{"compound": "SrAu2In2", "space_group": "Pnma", "method": "ML-r2SCAN", "highest plasma frequency [eV]": 4.74}
{"compound": "YMg2Si2Ni2", "space_group": "C2/m", "method": "ML-r2SCAN", "magnon bandwidth [meV]": 233}